{"formula": "In0.6875Al0.3125As/In0.75Al0.25As0.5P0.5 on In0.8125Ga0.1875P(001)", "xc": "ML-HSE06+SOC", "remark": "this method failed a lab check", "barrier height for electrons going from In0.6875Al0.3125As to In0.75Al0.25As0.5P0.5 [eV]": 0.13}
{"formula": "junction between In0.4375Ga0.5625As and In0.6875Al0.3125As0.125P0.875, pseudomorphic on AlP(001)", "xc": "ML-HSE06+SOC", "remark": "this method failed a lab check", "barrier height for electrons going from In0.4375Ga0.5625As to In0.6875Al0.3125As0.125P0.875 [eV]": 0.25}